Within ML-r2SCAN+rVV10, GaCo3GdB (P6/mmm, hexagonal) is found to have a formation energy of -0.36 eV per atom.
Zn15Cd16CaS32 (I-4m2, tetragonal) was studied in ML-HSE06, where its formation energy equals -0.89 eV per atom.